Rough figures, taken from calculations and perturbed at random

With approximate HSE, we obtain for Hf vacancy in HfZrO4 [Pc] (an ordered alloy) (remark: the host may rearrange around v_Hf(-1); v_Hf can rearrange into a lower defect) a (−/2−) double acceptor level above the valence band of 2.24 eV. Calculations on the complex formed by Hf replacing Zr and Ti replacing Zr in monoclinic zirconium oxide [P2₁/c, #14] with approximate HSE yield a (−/2−) double acceptor level above the valence band of 5.09 eV. Calculations on the complex formed by F replacing O and a missing O atom in cubic yttrium(III) oxide with approximate HSE (remark: at or just beyond a band edge in HSE06) yield a (2−/3−) triple acceptor level above the valence band of 5.99 eV. With approximate HSE, we obtain for O on C's site next to interstitial O in 4H-SiC [P63mc] a (2+/0) transition level above the valence band of 0.9 eV. Calculations on the complex formed by Si replacing B and Si replacing B in zincblende boron nitride with approximate HSE yield a (2+/+) double donor level above the valence band of 3.56 eV. With approximate HSE, we obtain for the complex formed by Ag replacing Zn and a missing Zn atom in zincblende zinc(II) sulfide [F4̄3m, #216] (remark: Ag_Zn–v_Zn can rearrange into a lower defect) a (2−/3−) triple acceptor level above the valence band of 1.83 eV. Calculations on the complex formed by P replacing Si and a missing O atom in zirconium orthosilicate [I4₁/amd, #141] with approximate HSE yield a (+/0) donor level above the valence band of 5.35 eV. Calculations on the complex formed by C replacing O and K at an interstitial site in low quartz (silicon dioxide) with approximate HSE yield a (+/0) donor level above the valence band of 3.42 eV. Calculations on a missing Ga atom in ZB gallium(III) arsenide with approximate HSE (remark: v_Ga can rearrange into a lower defect) yield a (0/−) acceptor level above the valence band of 0.8 eV. Calculations on C on As's site next to a vacancy of Al in zinc-blende AlAs [F-43m] with approximate HSE (remark: C_As–v_Al can rearrange into a lower defect) yield a (2−/3−) triple acceptor level above the valence band of 1.37 eV. Calculations on the complex formed by O replacing S and a missing W atom in tungstenite (tungsten disulphide) [P6₃/mmc, #194] with approximate HSE (remark: O_S–v_W(-3) may not be converged) yield a (2−/3−) triple acceptor level above the valence band of 0.78 eV. With approximate HSE, we obtain for the complex formed by N at an interstitial site and N at an interstitial site in monoclinic hafnium dioxide [P2₁/c, #14] (remark: the host may rearrange around N_i–N_i(-4); N_i–N_i(-4) may not be converged; N_i–N_i(-6) can rearrange into a lower defect; N_i–N_i(-6) is lower with its parts further apart; the host may rearrange around N_i–N_i(-6); N_i–N_i(-6) may not be converged) a (4−/6−) transition level above the valence band of 4.59 eV.